Estimates, from a fitted model

For each compound: ML-estimated band gap energy [eV]; ML-estimated Debye temperature [K]; ML-estimated thermal conductivity [W m⁻¹ K⁻¹]; ML-estimated volume per atom [Å³]; ML-estimated optical dielectric constant
Y3Li2Se3F5: 3.1 339 2.6 16.9 4.19
TmKTe4O10: 3.7 250 1.1 16.7 3.97
BaPbGeS4: 2.5 202 0.73 27 6.2
Ca3(OI)2: 5.2 236 2.5 24 3.81
LiB7.2Co1.8PbO15: 3.2 635 3.8 9.2 3.26
Ba3Sc2Te2S4: 1.9 232 1.2 29 6.2
K4Zr2.97Hf0.03Se15: 1.8 189 1.0 28 6.6
Pb4Sn2Ta2O13: 3.2 317 1.7 13.9 5.7
Zn0.51Cd0.49S: 2.9 268 6.1 22 5.1
Mg0.4Zn0.6SiO3: 6.7 618 4.0 10.5 2.86
Pt5H4Se4I2: 1.2 143 2.8 19.9 8.5
VSr2O3: 1.4 474 4.0 14.1 4.32
Sn4YCsCa3F18: 5.1 263 0.8 15.9 2.76
Tl6SeI3.6Br0.4: 1.9 98.7 0.29 37 7.0
GdYbO3: 4.3 388 3.7 13.9 4.02
NiLuBaTe3: 0.9 178 0.9 29 8.6